Formula  Symmetry  System  Functional  Diffusion barrier [eV]
NaSmF4  P1  Na migration by the vacancy mechanism, charge: 2, path: the easiest  ML-r2SCAN on a learned potential's paths  0.70
cubic HgS (mercuric sulfide)  F-43m, no. 216  Hg vacancy diffusion, ion charge: 2, path: the easiest  ML-r2SCAN on a learned potential's paths  0.69
monoclinic SbPO₄ (antimony(III) phosphate)  P2₁/m, no. 11  O vacancy diffusion, ion charge: -2, path: the easiest  ML-HSE06 on a learned potential's paths  0.60
monoclinic CaHfSe₆Y₂  P2₁/c, no. 14  Hf vacancy diffusion, ion charge: 1, path: the easiest  ML-HSE06 on a learned potential's paths  1.65
tetragonal SrTe₄Y₂  I-4, no. 82  interstitial Te diffusion, path: the easiest  ML-r2SCAN+rVV10 on a learned potential's paths  0.33
monoclinic ClLa₃O₈Si₂  C2/c, no. 15  interstitial Cl diffusion, ion charge: -1, path: the easiest  ML-r2SCAN on a learned potential's paths  0.14
trigonal Ga₃InSe₄  P3m1, no. 156  In vacancy diffusion, ion charge: 1, path: the easiest  ML-r2SCAN on a learned potential's paths  1.07
Ta3Al3C  Fd-3m  C migration by the vacancy mechanism, path: the easiest  ML-r2SCAN on a learned potential's paths  3.55
orthorhombic Bi₂La₄S₉  Pnma, no. 62  Bi vacancy diffusion, ion charge: 2, path: the easiest  ML-r2SCAN on a learned potential's paths  1.40
hexagonal Fe₇Mo  P-6m2, no. 187  Fe vacancy diffusion, path: the easiest  ML-r2SCAN on a learned potential's paths  0.72
hexagonal Si₅V₆  P6₃/mmc, no. 194  interstitial vanadium diffusion, path: the easiest  ML-r2SCAN on a learned potential's paths  0.85
monoclinic GaIn₇N₈  Cm, no. 8  N vacancy diffusion, ion charge: -3, path: the easiest  ML-r2SCAN on a learned potential's paths  1.84